Estimates, from a fitted model

# ML-estimated Debye temperature θ_D [K]; ML-estimated modulus of rigidity [GPa]; ML-estimated thermal expansion coefficient [10⁻⁶/K]; ML-estimated average volume per atom [Å³ per atom]
GdNi6Sb6 = 290 53 12.6 18.1
Cd₃CoN (Pm3̄m) = 260 44.2 14.1 16.0
Cd₂LuPd₅ = 260 49.1 14.4 16.7
La7Au3 = 150 14.2 12.7 31
AuNi2Ta = 250 68 10.3 13.8
Ge₅Ni₄Sc₂ = 370 53 12.9 15.0
Re₀.₁Pt₀.₉ (Fm3̄m) = 240 78 8.5 15.0
NbYTiVZr (Im-3m) = 230 30.5 8.1 21
Ti4Ni3Ir = 320 47.6 10.6 14.0
ZnInAgSe3 = 200 17.9 6.2 26
MoTaZr (Im-3m) = 270 52 6.6 18.9
GeTe₃V = 190 17.8 12.6 27
ZnSnAs₁.₉P₀.₁ = 290 33.8 7.1 25
CaAu0.5Cu0.5Ga = 260 29.2 17.9 21
Pr0.11La0.89Pd3P = 240 40.3 13.1 17.8
Ba2Ga3(AsO)2 = 260 36.0 13.1 22
Mn0.78Os0.22 = 390 97 12.9 12.9
PdSiTa = 340 90 9.5 14.8
Cu₂HfSn = 260 49.8 13.7 16.1
V₀.₁₆Nb₀.₈₄ (Im3̄m) = 280 37.4 7.7 17.5
Ho₂OTi₄ (Fd3̄m) = 320 50 10.6 18.2
Cl₆Co₃I₂Sn = 150 8.6 21.1 27
C₂CoS₄ = 250 14.0 16.5 18.6
LaSnZn = 280 40.8 14.8 26